Within ML-r²SCAN shifted to the HSE06 gap with spin–orbit coupling, CsGaTe2 (I4/mcm) is found to have a refractive index at 589 nm (along c) of 3.11.
As2LuO6Rb3 (P-3m1) was studied in ML-r²SCAN shifted to the HSE06 gap, where its refractive index at 589 nm (along c) equals 1.75.
PrS4ScZn (Imma) was studied in ML-r²SCAN shifted to the HSE06 gap, where its refractive index at 589 nm (along c) equals 2.68.
KBaCoO3 (C2/m) was studied in ML-r²SCAN shifted to the HSE06 gap, where its refractive index at 589 nm (along c) equals 1.90.
Within ML-r²SCAN shifted to the HSE06 gap, FrNaO4Os (I-4) is found to have a refractive index at 589 nm (along c) of 1.80.
Within ML-r²SCAN+U shifted to the HSE06 gap, B17O28TaTi2 (P2_1/c) is found to have a refractive index at 589 nm (along c) of 1.67.
NiF2 (P42/mnm) was studied in ML-r²SCAN shifted to the HSE06 gap, where its refractive index at 589 nm (along c) equals 1.58.
Within ML-r²SCAN shifted to the HSE06 gap, Ag2ZnGeS4 (Pmn21) is found to have a refractive index at 589 nm (along c) of 2.71.